Wherever a method is named below, the value is a machine-learned estimate of what it would give, not a calculation or measurement. Some random noise has been added.

What does estimated DFT (r2SCAN) give for the interfacial segregation energy (energy at the preferred interface site, taking the semiconductor interior as zero) of an interface between Zn and Si(001) containing Au at an interstitial site (remark: an idealized interface)? -3.5 eV.
Density functional theory with estimated DFT (r2SCAN) puts the interface segregation energy (referenced to the dopant inside the semiconductor, negative if the best interface site attracts it) for an interface between a-Al2Si2O7 and Ge(001) containing Sn substituting for Ge (remark: an idealized interface; a learned potential made the glass) at about -0.39 eV.
For a system consisting of Eu on Ge(001) with an extra W atom between lattice sites at the interface (remark: an idealized interface), the estimated DFT (r2SCAN) minimum segregation energy (interface minus semiconductor interior, at the most favourable site) is about -4.6 eV.
Based on estimated DFT (r2SCAN), the interfacial dopant segregation energy for LaZn4 (relaxed from COD 2018489) on Si(001) with an extra Hf atom between lattice sites at the interface (remark: an idealized interface) is estimated at -1.4 eV.
Estimated DFT (r2SCAN) segregation energy (negative when the best interface site is more stable than a site inside the semiconductor) for Te on the Si sublattice sitting between the NbGe2 (CrSi2 type) film and the Si(111) surface (remark: an idealized interface): -2.4 eV.
Property: segregation energy; system: one Cu atom in an interstitial position sitting between the TaCr2 (relaxed from COD 1527318) film and the Ge(001) surface (remark: an idealized interface); estimated DFT (r2SCAN) value: -1.9 eV.
Here the dopant segregation energy (positive if the dopant prefers the semiconductor interior to every interface site) for the N-on-Si substitution at the SiGe(001) face beneath a layer of W (remark: an idealized interface) is given by estimated DFT (r2SCAN) as -3.0 eV.
Within the estimated DFT (r2SCAN) approximation, the segregation energy (negative when the best interface site is more stable than a site inside the semiconductor) for the Sc3Si5 (AlB2 type with ordered vacancies)/SiGe(110) interface with Bi at a site normally held by Si (remark: an idealized interface) takes the value -1.8 eV.
For reference, the estimated DFT (r2SCAN) interface segregation energy (referenced to the dopant inside the semiconductor, negative if the best interface site attracts it) for interstitial Co at the junction of CuAl and SiGe(110) (remark: an idealized interface) is -2.2 eV.
Note that the estimated DFT (r2SCAN) segregation energy (energy change on moving the dopant from inside the semiconductor to its most stable interface site) for the CuSe2/Si(001) heterointerface hosting one Te atom in place of a host Si atom (remark: an idealized interface) is -1.4 eV.
The table lists the estimated DFT (r2SCAN) best-site segregation energy (interface minus semiconductor interior) for Sb at a site normally held by Si at the SiGe(110) face beneath a layer of NiSi2 (fluorite type) (remark: an idealized interface) as -0.6 eV.
Based on estimated DFT (r2SCAN), the solute segregation energy (energy with the dopant at its preferred interface site less that with it in the semiconductor) for interstitial Fe at the interface that Si(001) forms with Zn (remark: an idealized interface) is estimated at -1.60 eV.
Estimated DFT (r2SCAN) | a single Bi atom replacing Si at the plane of contact between TaRh3 and Si(110) (remark: an idealized interface) | dopant segregation energy (positive if the dopant prefers the semiconductor interior to every interface site) | -1.0 eV
Estimated DFT (r2SCAN) interface segregation energy (lowest-energy interface site minus semiconductor bulk site) for the Sc interstitial placed at the V3B2-on-Si(111) interface (remark: an idealized interface): -2.1 eV.
The table lists the estimated DFT (r2SCAN) bulk-to-interface transfer energy (dopant energy at the best interface site minus that in the semiconductor) for an interface between BeAu and Si(111) containing an interstitial Fe atom (remark: an idealized interface) as about -1.74 eV.
The estimated DFT (r2SCAN) functional places the interfacial dopant segregation energy for the S-on-Si substitution at an interface site in the Ta5Si3 (relaxed from COD 1528331)/SiGe(001) stack (remark: an idealized interface) at -3.5 eV.
